Predictions of a model fitted to DFT for materials that may not exist (not calculations):

amorphous HfO₂-TiO₂-MgO (molar ratio 87:10:3) by ML-r2SCAN+rVV10 (remark: a learned potential made the glass) → mass density (ρ) 8.90 g/cm³
film of trivanadium silicide on Ga₂AsSb(110) by ML-r2SCAN with HSE06 band edges (remark: this method failed a lab check) → φBn 0.08 eV
cubic Ca1 Gd2 O4 [Fd-3m], at 300 K by ML-r2SCAN → isotopically pure lattice thermal conductivity 12.7 W/m-K
rhombohedral Mg1 N3 O6 Tl1 [R3] by ML-r2SCAN (remark: without LO-TO splitting) → highest Γ-point phonon frequency 1391 cm^-1
TaNb2Te5 [Pnma] by ML-HSE06 → estimated band-gap energy 0.00 eV
film of TiPt₃ on 6H-SiC(0001) by ML-r2SCAN → interfacial energy per unit area (γ_int) 0.95 J m-2
Cmc21 Ge2ON2(110) on P-3m1 MgO2H2(0001) by ML-r2SCAN+rVV10 with HSE06 band edges → valence band offset Ev(Ge₂ON₂) − Ev(MgO₂H₂) 1.07 eV
trigonal As2 In1 Y1 [P3m1] by ML-r2SCAN (remark: without LO-TO splitting) → highest Γ-point phonon frequency 218 cm^-1
tetragonal Al5 Ba1 Cu1 Ga6 Mn1(100) [P4/mmm] by ML-r2SCAN → γ_surf 0.87 J m-2
tetragonal Ba2 Se1 Te1 [P4/mmm] by ML-G0W0 with spin-orbit coupling → estimated band-gap energy 3.01 eV
amorphous Si59Al23B18 oxynitride with 33% N by ML-r2SCAN with HSE06's shift (remark: a learned potential made the glass; this method failed a lab check) → estimated optical band gap Eg from the Tauc plot 5.50 eV
orthorhombic Ba2 In1 Ni2(010) [Cmmm] by ML-r2SCAN → adsorption energy E_ads of Cl at the r2SCAN level -2.77 eV